Machine-learning estimates, not calculations

wurtzite GaN (P6₃mc, No. 186), N–Ni complex (Nᵢ–Niᵢ) | ML-estimated HSE06 (remark: shallow levels aren't counted) | (3+/2+) charge transition level above the VBM 0.06 eV
zincblende GaP, C–Ti complex (C_P–Ti_Ga) | surrogate HSE06 (remark: shallow levels aren't counted) | acceptor ionization energy (0/−) 1.48 eV
3C-SiC (F-43m), Sn on C's site next to Zn on C's site | estimated HSE06 | binding energy of the complex (Sn_C[0] + Zn_C[0] ⇌ (Sn_C-Zn_C)[0], positive if bound) 1.08 eV
ZnGaInO₄ (P2/m, No. 10), P–Sn complex (P_O–Sn_In), ordered mixed crystal | ML-HSE06 | binding energy of the complex (Fermi level in the middle of the gap, positive if bound) -0.27 eV
cubic GaAs, Al–O complex (Al_Ga–O_As) | ML-predicted HSE06 | binding energy of the complex (neutral pair from neutral constituents, positive if bound) 0.45 eV
wurtzite AlN (P63mc), Ba on Al's site next to In on Al's site | surrogate HSE06 (remark: shallow levels aren't counted) | (0/−) charge transition level below the CBM 3.99 eV
alpha-Al₂O₃, Si–Mn complex (Si_Al–Mnᵢ) | ML-estimated HSE06 (remark: shallow levels aren't counted) | (4+/3+) charge transition level above the VBM 1.33 eV
zincblende CdTe, S–C complex (S_Te–Cᵢ) | ML-HSE06 | binding energy of the complex (S_Te[0] + Cᵢ[0] ⇌ (S_Te-Cᵢ)[0], positive if bound) 0.54 eV
zircon-type HfSiO₄, F–Fe complex (F_O–Fe_Si) | estimated HSE06 (remark: shallow levels aren't counted) | (2+/+) charge transition level below the CBM 6.63 eV
rutile GeO2 (P42/mnm), Ge on O's site next to interstitial Be | ML-predicted HSE06 | binding energy of the complex (Ge_O[6+] + Beᵢ[2+] ⇌ (Ge_O-Beᵢ)[8+], positive if bound) -2.76 eV
HfZrO4 (Pc), La on Hf's site next to Sc on Hf's site, an ordered alloy | ML-predicted HSE06 | binding energy of the complex (La_Hf[0] + Sc_Hf[0] ⇌ (La_Hf-Sc_Hf)[0], positive if bound) 1.01 eV
hexagonal La₂O₃, Y-for-La substitution paired with the vanadium interstitial | estimated HSE06 | binding energy of the complex (Y_La[0] + vanadiumᵢ[−] ⇌ (Y_La-vanadiumᵢ)[−], positive if bound) 0.33 eV